Provenance: each value below was estimated by a machine-learned model emulating the named method, and none was calculated or measured. Some random noise has been added.

For the Crᵢ–Pt_Ge complex in zinc-blende GeSi (modeled as an ordered alloy), the complex binding energy (energy cost of separating the pair) for neutral defects expected from ML-estimated DFT-HSE06 is about 1.4 eV.
Going by ML-estimated DFT-HSE06, the capture energy (drop in energy on adding one neutral interstitial to the neutral cluster) for Cu at an interstitial site bound to a vacancy decorated with three In on adjacent substitutional sites in Si-I should be about 1.67 eV.
The table lists the ML-estimated DFT-r2SCAN segregation energy (energy change on moving the dopant from inside the semiconductor to its most stable interface site) for a single vanadium interstitial at the interface of NiAl on Ge (110) (remark: an idealized interface) as -3.2 eV.
In the ML-estimated r²SCAN+rVV10 description of Sn (100)/C40-structured TaSi2 (10-11) with F at 0.83 monolayer coverage between film and substrate (remark: this method has passed no lab check, and failed one on pairs that react), the work of separation after relaxation is about 0.6 J/m².
With exchange and correlation described by ML-estimated DFT-r2SCAN, the dopant segregation energy (best interface site relative to the semiconductor interior, negative if the interface is preferred) for interstitial Sc at the interface between TaRh3 and Si (110) (remark: an idealized interface) is -2.5 eV.
Note on the Sb (0001)/cubic perovskite-structured KMgF3 (110) interface with O at 0.62 monolayer coverage (remark: not checked against measurements): relaxed separation work with ML-estimated DFT-r2SCAN is 0.4 J/m².
The ML-estimated DFT-HSE06 functional places the E_bind (positive = bound) for neutral pair from neutral constituents for a Bi–Al defect pair (Bi(C)–Alᵢ) in zinc-blende SiC at about 0.0 eV.
The predicted E_b (energy released on pairing) for neutral defects for the V_Ca-B_Ca associate in cubic CaF2, using ML-estimated DFT-HSE06, is 6.42 eV.
Next is a single As atom replacing Si where TaV2 (relaxed from COD 1527465) meets Si (110) (remark: an idealized interface), where ML-estimated DFT-r2SCAN puts the interface segregation energy (referenced to the dopant inside the semiconductor, negative if the best interface site attracts it) at -0.65 eV.
ML-estimated DFT-HSE06 | Be on Ge's site next to In on Ge's site in zinc-blende SiGe (F-43m, an ordered alloy) | pair binding energy for neutral defects (energy released on pairing) | 0.54 eV
As for a pair made of a Mo substitutional and a Mg substitutional in Ge (germanium), the binding energy E$_{b}$ for neutral defects (positive = bound) with ML-estimated DFT-HSE06 comes out at 1.0 eV.
Evaluating the relaxed adhesion energy (work per area to split the interface, minimized over which surface keeps the impurity) for Ta (110) on Ti-ended 211 MAX-structured Ti2AlN (0001) with a sheet density of 5.2e14 O atoms per cm² where the two meet (remark: not checked against measurements) with ML-estimated DFT-r2SCAN gives 3.7 J/m².
With the ML-estimated DFT-HSE06 functional, the E_bind (neutral defects, energy cost of separating the pair) for B on Si's site next to interstitial Mn in zinc-blende SiGe (F-43m, an ordered alloy) works out to 1.4 eV.
For the binding energy E_b (positive if bound) for neutral defects for a complex of Br substituting for As and a Cu interstitial in GaAs, the ML-estimated DFT-HSE06 value is 0.18 eV.
For the pairing energy for neutral defects (> 0 is attractive) for Si on Ce's site next to interstitial vanadium in ceria (CeO2) (Fm-3m), the ML-estimated DFT-HSE06 value is 2.93 eV.
As for a single Pt interstitial at the interface of Hf2Cu on SiGe (110) (remark: an idealized interface), the segregation energy (minimum dopant energy over interface sites minus its energy within the semiconductor) with ML-estimated DFT-r2SCAN comes out at about -2.09 eV.
